ML-r2SCAN+rVV10 gives In4MnGe3Se13 (space group I-42d) a compression modulus of 28.4 GPa.